Estimates from a network trained on simulations for possibly hypothetical materials

| formula | symmetry | case | method | remark | result |
|---|---|---|---|---|---|
| Ta$_{2}$Ni (211) on top of Sm$_{2}$O$_{2}$S (0001) | - | - | ML-r²SCAN+rVV10 with HSE06 band edges | this method failed a lab check; 4f levels left out | electron barrier 0.8 eV |
| Mg2Mo3O8 | P63mc | F on O's site | ML-r²SCAN with HSE06 band edges | further charges may be stable | transition level above valence band (+1/0) 1.9 eV |
| Ag (111) on top of trigonal SiO$_{2}$ (01$\bar{1}$1) | - | - | ML-r²SCAN+rVV10 with HSE06 band edges | this method failed a lab check | electron barrier 3.8 eV |
| Sr$_{3}$HfSn$_{4}$Cl$_{18}$ | P3 | - | ML-DFT-HSE06 | - | estimated band gap 4.0 eV |